ML-r²SCAN predicts that monoclinic La2 Mn1 Te6 Zr1 (P2_1/c, #14) (at 300 K) has a heat capacity at constant volume (C_v) of 1.29 MJ/(m³ K).